Note: every value here is a machine-learned estimate of the named method's result; none was calculated or measured. Some random noise has been added.

The ML-HSE06 result for the binding energy of LaAlO3 containing a single Ta atom replacing La and a single O interstitial as nearest neighbours (remark: all defects neutral) is 6.4 eV.
For reference, the ML-r2SCAN interface segregation energy (referenced to the dopant inside the semiconductor, negative if the best interface site attracts it) for one Zn atom in an interstitial position at the boundary between Ge(111) and a film of W (bcc) (remark: an idealized interface) is about -2.0 eV.
At the ML-r2SCAN level, the segregation energy per atom (most stable interface position minus a position inside the semiconductor) for one H atom in an interstitial position at the YGa/Si(111) interface (remark: an idealized interface) is -3.33 eV.
The ML-r2SCAN best-site segregation energy (interface minus semiconductor interior) for the Be_Si substitutional defect in the interfacial region of amorphous Sc0.9Al0.1O1.5/Si(001) (remark: an idealized interface; a learned potential made the glass) is about -0.94 eV.
Modelling Co2Si-type Ni2Si(210) covered first with B at an areal density of 4.8 nm^-2 and then with NiAl(110) (remark: not checked against measurements) with ML-r2SCAN, one finds that the work of separation (relaxed separated slabs minus the joined interface, per unit area, with the impurity on its preferred side) is 2.9 J/m2.
If you need the interstitial trapping energy (energy before capture minus energy after, neutral charge states throughout) for a vacancy with two B on neighbouring lattice sites in Ge after capturing the Zr_i defect, ML-HSE06 gives 4.31 eV.
As for one P atom in place of a host Zn atom and Cr on the Zn sublattice side by side in zinc-blende ZnSe, the neutral binding energy (referenced to the two isolated neutral defects, positive if pairing is favoured) with ML-HSE06 comes out at about 1.0 eV.
This section concerns a single H interstitial at the junction of Yb and Ge(110) (remark: an idealized interface), whose best-site segregation energy (interface minus semiconductor interior) in ML-r2SCAN is about -1.15 eV.
Checked the ML-HSE06 neutral-pair binding energy (positive when the pair is more stable than its separate neutral parts) for Sb at a site normally held by Si and Cu at a site normally held by Si on neighbouring sites in Si (Fd-3m) and got about 1.4 eV.
For a layer of Pt(001) on a substrate of rutile-type RuO2(100) with H at a dose of 8.4e14 cm^-2 sandwiched between them (remark: this method has passed no lab check, and failed one on pairs that react), the relaxed separation energy per unit area at the ML-r2SCAN+rVV10 level of theory is about 1.36 J/m².
For a system consisting of the nearest-neighbour pair of substitutional Sn on the Ga site and Sc at an interstitial site in GaSb, the ML-HSE06 pair binding energy (energy of the isolated neutral defects minus that of the neutral pair) is -0.3 eV.
Density functional theory with ML-r2SCAN puts the segregation energy (dopant energy at the best interface site minus that inside the semiconductor) for the Ni interstitial at the buried interface of PdSn-covered Si(111) (remark: an idealized interface) at -1.32 eV.
If ML-HSE06 is used for one S atom in place of a host Si atom and a single Ge vacancy in adjacent positions in the SiGe, ordered as zinc blende (the real alloy is random) lattice, the resulting neutral-state binding energy is 2.47 eV.
The entry for the Ge-on-Y substitution with W on the Y sublattice as its nearest neighbour in Y2O3 (Ia-3) records the ML-HSE06 pairing energy (isolated neutral defects minus neutral pair, positive if bound) as 1.4 eV.
The interstitial trapping energy obtained with ML-HSE06 for Ge containing the Hf_i defect attached to a dopant-vacancy complex of composition N2V (remark: all defects neutral) is about 5.5 eV.
The predicted interfacial work of separation (both surfaces relaxed, impurity retained by the one that binds it more strongly) for the Zn(0001)/Ga2O3(100) (β-gallia structure) boundary decorated with C at 3/4 monolayer coverage (remark: this method failed a lab check: a work of adhesion's change between two substrates), using ML-r2SCAN+rVV10, is 0.4 J/m2.
The ML-HSE06 neutral binding energy (referenced to the two isolated neutral defects, positive if pairing is favoured) for interstitial Sc next to one Bi atom in place of a host O atom in α-quartz SiO2 is about 3.88 eV.
